Task: estimate the ML-r²SCAN+rVV10 result for the MgBr2(0001) (P-3m1)/CuInS2(101) (I-42d) interface, fit 2 (remark: this method failed a lab check).
Answer: ideal work of separation 0.15 J/m2